the Y₃LaBaSi₃O₁₃(10-11) surface (space group P6₃) was studied in ML-r2SCAN, where its ionisation energy equals 5.35 eV.

Bi₂CoLaO₆ (space group P4₂/nmc) was studied in ML-r2SCAN+U, with PBEsol+U's ε∞, where its total (electronic + ionic) dielectric constant equals 68.

Within ML-r2SCAN, Al₂Au₈Ti (space group C2/m) is found to have an ωp of 3.57 eV.

the BiNaOSe(100) surface (space group P4/nmm) was studied in ML-r2SCAN, where its E_surf equals 0.43 J/m².

In₄YN₅ (space group P6₃mc) was studied in ML-HSE06, where its high-frequency relative permittivity equals 6.54.

Within ML-r2SCAN on a learned potential's paths, vacancy-mediated Lu self-diffusion in LuPO₄ (space group P4₃2₁2) (ion charge: 3, path: the easiest) is found to have an activation energy for migration of 2.85 eV.

Fm-3m LiBr(110) on Ibam SiS2(010) was studied in ML-r2SCAN+rVV10 with HSE06 band edges, where its Ev(LiBr) - Ev(SiS₂) equals -0.03 eV.

Within ML-r2SCAN+rVV10, a-Ti–W–Te (28 at.% Ti, 23 at.% W and 49 at.% Te) (remark: a learned potential made the glass) is found to have a Young modulus of 47.9 GPa.

Rb2BrF2 (space group P4/mmm) was studied in ML-r2SCAN+rVV10, where its rigidity modulus equals 9.8 GPa.

Within ML-r2SCAN+rVV10, Re(0001) deposited on LaOBr(001) (matlockite type) (remark: this method failed a lab check) is found to have a work of separation (WoS) of 0.52 J/m².

Within ML-r2SCAN, a-Sr₀.₇₁Si₀.₁₇Ta₀.₁₂Ox (remark: a learned potential made the glass) is found to have a form. energy of -3.12 eV atom⁻¹.

the W₂Sc₃Bi₃Se₁₃(0001) surface (space group P312) was studied in ML-r2SCAN+rVV10, where its ionisation energy equals 5.66 eV.

Within ML-r2SCAN+rVV10, amorphous In38Fe34Sn28 oxide (remark: a learned potential made the glass) is found to have an energy of formation from the elements of -1.85 eV atom⁻¹.

VMn₃S₆ (space group R3) was studied in ML-r2SCAN+rVV10, where its predicted band gap Eg equals 0.00 eV.

Within ML-r2SCAN+rVV10, a-B₀.₆₄Zn₀.₂₆Zr₀.₁Ox (remark: a learned potential made the glass) is found to have a mass density (ρ) of 3.33 g/cm^3.

1L PtS₂ in contact with VTe₂ was studied in ML-r2SCAN+rVV10 with HSE06 band edges (remark: this method failed a lab check), where its electron barrier height equals 0.74 eV.

I4/mcm Pt3Ge(211) on Im-3m W(110) was studied in ML-r2SCAN+rVV10 (remark: this method failed a lab check), where its work of interfacial separation equals 4.92 J/m².

Within ML-r2SCAN with HSE06 band edges, an O vacancy in AlPO₄ (space group I4₁) (in the growth that favours it most) (remark: further charges may be stable) is found to have a formation energy with the Fermi level at midgap of 1.57 eV.

Within ML-r2SCAN, the amorphous HfSiO₄/Sr₃W interface, with 7 O/nm² at the interface (remark: a learned potential made the glass) is found to have a work of separation W_sep without relaxation of 2.35 J/m².

Within ML-r2SCAN with HSE06's shift, amorphous Si39N31P30 oxide (remark: a learned potential made the glass; this method failed a lab check) is found to have a predicted optical band gap (Tauc) of 4.84 eV.

Within ML-r2SCAN with HSE06's shift, amorphous Ta63Cu37 oxide (remark: a learned potential made the glass; this method failed a lab check) is found to have a predicted optical band gap (Tauc) of 4.27 eV.

Within ML-r2SCAN, Pt in dilute solid solution in Mn (space group I4₁/amd) is found to have a solution enthalpy referenced to the pure solute element of -1.25 eV.

Y₂LaRb₃Te₆ (space group P1) was studied in ML-GW (G0W0 from r2SCAN), where its predicted band gap Eg equals 2.85 eV.

Within ML-r2SCAN with HSE06 band edges, V on Ag's site in BaSrAg2Se2Br2 (space group P4mm) (remark: further charges may be stable) is found to have a charge-state transition level (+/0) referenced to the VBM of 1.64 eV.